monoclinic Ca₃IrY₃ (space group C2/m, #12) | ML-r2SCAN | plasma frequency: 1.8 eV
La3IrSn (space group Pnma) | ML-r2SCAN | plasma frequency: 1.7 eV